Task: estimate the ML-r2SCAN+rVV10 result for non-crystalline SiNOH (atomic ratio Si:N:O:H = 69:15:4:12, density 1.693 g/cm³) (remark: a learned potential made the glass; the potential biases the coordination).
Answer: mean coordination number 4

Task: estimate the ML-r²SCAN result for intermetallic Ba8TiNb (I4/m, #87).
Answer: reflectivity at 450 nm 51 %

Task: estimate the ML-r2SCAN + spin-orbit coupling result for CsCuCoF6 (cesium copper cobalt fluoride) (C2/c, #15).
Answer: valence-band spin splitting Δ_v 0.0 meV

Task: estimate the ML-r2SCAN + spin-orbit coupling result for BiAlF6 (bismuth aluminum fluoride) (R-3, #148).
Answer: linear spin-splitting coefficient of the conduction band 0.000 eV Å

Task: estimate the ML-r²SCAN result for Bi25VO40 (bismuth vanadium oxide) (C2, #5).
Answer: Poisson ratio 0.26

Q: What does ML-HSE06+D3 give for Mo(KF4)2 (P4/nnc, #126)?
A: The estimated direct band gap is 3.7 eV.

Q: What does ML-r²SCAN give for TiNb3Ga6Fe8Co2Rh2 (P-1, #2)?
A: The interband ε_2 at 5 eV is 10.

Task: estimate the ML-r2SCAN, against HSE06's band edges result for the Ga_i defect in ZnS (zinc sulfide) (P6_3mc, #186).
Answer: distance of the deepest charge transition level from the closer band edge 1.1 eV

Q: What does ML-r²SCAN give for Be17Co2Ni2Os3 (R-3m)?
A: The magnetic energy difference ΔE = E_other − E_FM (lowest-energy other order) is -2 meV per magnetic atom.

Task: estimate the ML-r²SCAN result for MgZnAgSb (magnesium zinc silver antimonide) (P3m1, #156).
Answer: lowest-energy plasmon 12 eV

Task: estimate the ML-r2SCAN+U result for Mn2V2Fe4Cl4O9 (P-1, #2) (300 K).
Answer: mode-heat-capacity-weighted average anharmonic linewidth as a percentage of frequency 3.5

Task: estimate the ML-r²SCAN result for intermetallic Zr3Cu2Ag4 (C2/m, #12).
Answer: Re(ε) at 633 nm -7

Q: What does ML-r2SCAN+rVV10 give for non-crystalline Ge16.4La6.9Si7.3Ba5.8O63.6 (remark: a learned potential made the glass)?
A: The mean cation coordination number is 5.3.

Q: What does ML-r²SCAN give for LaAlZn7Cu8Ni4 (Cmmm, #65)?
A: The reflectivity at 450 nm is 57 %.

Q: What does ML-r2SCAN + spin-orbit coupling give for C20H18N8NiS4 (P-3, #147)?
A: The CB spin splitting is 0 meV.

Q: What does ML-r²SCAN give for pyrochlore Tm2Sn2O7?
A: The high-frequency edge of the phonon DOS is 771 cm^-1.

Task: estimate the ML-r²SCAN result for TaNbO5 (tantalum niobium oxide) (P4/n, #85).
Answer: maximum ω_LO(Γ) 982 cm^-1

Task: estimate the ML-r²SCAN result for La3Mg4Si4 (Immm).
Answer: bare Drude plasma energy 2.4 eV

Q: What does ML-r²SCAN give for Pt2Rh6Al (P-3m1)?
A: The localized surface plasmon resonance quality factor −ε_1/ε_2 at 633 nm is 0.9.

Task: estimate the ML-r2SCAN+U+rVV10 result for Bi3Mn2O6Cl (P2/c).
Answer: estimated direct band gap 2.0 eV

Q: What does ML-r²SCAN give for U2Be3P12 (uranium beryllium phosphide) (Pm, #6)?
A: The sub-gap reflectivity R is 0.34.

Task: estimate the ML-r2SCAN+rVV10 result for Sc5Si3 (10-10) grown on Dy2O3 (110).
Answer: interface dipole Δ 2.0 eV

Q: What does ML-r²SCAN give for MnFeSe4 (P-1)?
A: The average interband contribution to Im(ε) in the 800–2500 nm range is 18.

Task: estimate the ML-r²SCAN result for K2Ca7Te15Pt3 (P1, #1) (300 K).
Answer: frequency at 50% cumulative lattice thermal conductivity 23 cm^-1